Estimated by a model fitted to DFT

estimated r2SCAN+rVV10 gives a film of D022 NbGa3(001) on tetragonal HfH2(112) a work of separation per unit area of 2.3 J/m2.

estimated r2SCAN+rVV10 predicts that a film of orthorhombic MgGeN2(010) on cubic PbTiO3(110) has a work of separation per unit area of 1.7 J/m2.

estimated r2SCAN+rVV10 predicts that a film of tetragonal HfH2(101) on cubic AuZn(111) has a work of separation per unit area of 2 J/m2.

estimated r2SCAN+rVV10 predicts that C2/m Zn2V2O7(021) on C2/m PaOBr3(10-1) has a work of separation per unit area of 0.2 J/m2.

estimated r2SCAN+rVV10 predicts that a film of fcc Au(111) on hexagonal LaCu2(10-10) has a work of separation per unit area of 2.8 J/m2.

estimated r2SCAN+rVV10 gives a film of orthorhombic V3B4(112) on cubic MgPd(100) a work of separation per unit area of 3.3 J/m2.

estimated r2SCAN+rVV10 gives a Ce(001)/PtSi(111) (MnP type) stack (remark: this method has passed no lab check, and failed one on pairs that react) an interface separation energy of 3.4 J/m2.

estimated r2SCAN+rVV10 gives a Bi(0001)/WSi2(110) (molybdenum disilicide type) stack (remark: this method has passed no lab check, and failed one on pairs that react) an interface separation energy of 1.2 J/m2.

estimated r2SCAN+rVV10 predicts that a film of cubic Sc3InN(100) on cubic ZrIr3(100) has a work of separation per unit area of 4.7 J/m2.

estimated r2SCAN+rVV10 gives Pnna SnWO4(010) on P-3m1 ZrS2(0001) a work of separation per unit area of 0.2 J/m2.

estimated r2SCAN+rVV10 predicts that a film of rock-salt ThSe(100) on tetragonal Co2B(110) has a work of separation per unit area of 3.2 J/m2.

estimated r2SCAN+rVV10 predicts that a film of hexagonal PtSb(10-10) on tetragonal MgAs4(100) (remark: this method failed a lab check: work of separation) has a work of separation per unit area of 0.8 J/m2.

estimated r2SCAN+rVV10 gives a film of hexagonal Ti(0001) on orthorhombic BaCO3(100) (remark: this method failed a lab check: work of separation) a work of separation per unit area of 1.4 J/m2.

estimated r2SCAN+rVV10 predicts that a film of fcc Pd(111) on pyrite-type PdAs2(111) has a work of separation per unit area of 3.4 J/m2.

estimated r2SCAN+rVV10 gives a film of orthorhombic CoGe2(110) on tetragonal CuGaSe2(110) (remark: this method failed a lab check: work of separation) a work of separation per unit area of 1.1 J/m2.

estimated r2SCAN+rVV10 gives a film of trigonal InSiTe3(0001) on trigonal CaZn2As2(0001) a work of separation per unit area of 0.6 J/m2.

estimated r2SCAN+rVV10 gives a film of L12 Ni3Si(100) on tetragonal TiAl(001) a work of separation per unit area of 5.6 J/m2.

estimated r2SCAN+rVV10 gives a film of monoclinic Co2Al9(001) on tetragonal Sr3Ti2O7(001) (remark: this method failed a lab check: work of separation) a work of separation per unit area of 1.7 J/m2.

estimated r2SCAN+rVV10 gives P-3m1 PdTe2(0001) on P4/mbm Hf3Si2(110) a work of separation per unit area of 2.9 J/m2.

estimated r2SCAN+rVV10 predicts that a film of monoclinic CuAl(001) on tetragonal InGaP2(001) [zincblende (100)] (remark: this method failed a lab check: work of separation) has a work of separation per unit area of 1.7 J/m2.

estimated r2SCAN+rVV10 gives a film of cubic HoTe(100) on bcc Mo(100) a work of separation per unit area of 2.7 J/m2.

estimated r2SCAN+rVV10 gives a film of hexagonal Ti2GaC(0001) on fcc Pt(110) a work of separation per unit area of 6.1 J/m2.

estimated r2SCAN+rVV10 predicts that Pm-3m SrTl(110) on P-4m2 HgCdTe2(100) [zincblende (110)] (remark: this method failed a lab check: work of separation) has a work of separation per unit area of 1.2 J/m2.

estimated r2SCAN+rVV10 gives a film of tetragonal Cu2CdSiTe4(001) on cubic RbF(100) a work of separation per unit area of 0.2 J/m2.